Estimated by a model fitted to DFT

Q: What does ML-hybrid DFT (HSE06) give for Ta replacing Hf paired with Ti replacing Hf in baddeleyite-type hafnium dioxide?
A: The pair binding energy (Ta_Hf^{+1} + Ti_Hf^{0} ⇌ (Ta_Hf-Ti_Hf)^{+1}, positive if bound) is 0.08 eV.

Q: What does surrogate hybrid DFT (HSE06) give for As on Si's site next to interstitial Li in alpha-quartz SiO2 [P3221]?
A: The pair binding energy (neutral pair from neutral constituents, positive if bound) is 4.89 eV.

Task: estimate the ML-estimated hybrid DFT (HSE06) result for Fe replacing Al paired with Cl in an interstitial position in wurtzite aluminum nitride.
Answer: pair binding energy (Fe_Al^{-1} + Cl_i^{-1} ⇌ (Fe_Al-Cl_i)^{-2}, positive if bound) 0.29 eV

Task: estimate the surrogate DFT (r2SCAN) result for Ta interstitial migration in hexagonal lanthanum(III) oxide (q = +5).
Answer: migration barrier 1.94 eV

Task: estimate the surrogate hybrid DFT (HSE06) result for Na on C's site next to O on Si's site in 4H-SiC [P63mc] (remark: shallow levels aren't counted).
Answer: (+2/+1) double donor level above the valence band 0.5 eV

Task: estimate the ML-hybrid DFT (HSE06) result for Sr replacing Sn paired with Sr replacing Sn in cassiterite (stannic oxide) (remark: shallow levels aren't counted).
Answer: (−2/−3) triple acceptor level below the conduction band 0.8 eV

Task: estimate the estimated hybrid DFT (HSE06) result for Ag replacing Si paired with Nb replacing Si in hafnon (hafnium orthosilicate).
Answer: pair binding energy (n-type limit, EF = Ec, positive if bound) -0.69 eV

Task: estimate the estimated hybrid DFT (HSE06) result for As on In's site next to W on In's site in InGaZnO4 [P2/m] (an ordered alloy).
Answer: pair binding energy (neutral pair from neutral constituents, positive if bound) 0.24 eV

Q: What does ML-hybrid DFT (HSE06) give for La replacing Al paired with Na in an interstitial position in α-aluminium oxide [R-3c] (remark: shallow levels aren't counted)?
A: The (+2/+1) double donor level above the valence band is 0.56 eV.

Q: What does surrogate hybrid DFT (HSE06) give for Be on Ge's site next to N on O's site in rutile GeO2 [P42/mnm] (remark: shallow levels aren't counted)?
A: The (+2/+1) double donor level above the valence band is 1.28 eV.

Task: estimate the estimated DFT (r2SCAN) result for Cr interstitial migration in diamond-cubic silicon (q = +3).
Answer: migration barrier 1.29 eV

Q: What does ML-estimated DFT (r2SCAN) give for Al migration by the interstitial mechanism in GaAs [F-43m] (zinc-blende, charge -1)?
A: The migration barrier is 1.08 eV.

Task: estimate the ML-estimated DFT (r2SCAN) result for Zr interstitial migration in orthorhombic yttrium trifluoride (q = +2).
Answer: migration barrier 1.63 eV

Task: estimate the estimated hybrid DFT (HSE06) result for In replacing Zr paired with Ta replacing Zr in baddeleyite (zirconium oxide) (remark: shallow levels aren't counted).
Answer: (0/−1) acceptor level above the valence band 4.79 eV

Task: estimate the ML-hybrid DFT (HSE06) result for Mg on Y's site next to P on Y's site in cubic Y2O3 [Ia-3].
Answer: pair binding energy (Mg_Y^{-1} + P_Y^{+2} ⇌ (Mg_Y-P_Y)^{+1}, positive if bound) 0.9 eV

Q: What does ML-hybrid DFT (HSE06) give for As interstitial migration in diamond-cubic carbon (q = +1)?
A: The migration barrier is 4.52 eV.